Estimates from a network trained on simulations (not first-principles results).

When SbAsSe₃ (space group Pnma) is calculated with ML-r2SCAN+rVV10, the effective mass of holes is 0.69 m_0.
When ZrMgN₂ (space group Pna2₁) is calculated with ML-r2SCAN, the effective mass of holes is 1.83 m_0.
We ran ML-r2SCAN on Cs₂HgCl₂O₁₂N₂ (space group Pnnm) and found that its effective mass of holes is 18.3 m_0.
We ran ML-r2SCAN on Ca₂Te₃O₈ (space group P-1) and found that its effective mass of holes is 4.9 m_0.
We ran ML-r2SCAN+U on MgYSbO₆ (space group P-1) and found that its effective mass of holes is 5.6 m_0.
We ran ML-r2SCAN+U on SrCrF6 (space group C2/m) and found that its effective mass of holes is 7.5 m_0.
When RuBi₂O₂F₄ (space group C2/m) is calculated with ML-r2SCAN+rVV10, the effective mass of holes is 5.2 m_0.
We ran ML-r2SCAN on SnHf₂O₆ (space group P2₁/c) and found that its effective mass of holes is 3.8 m_0.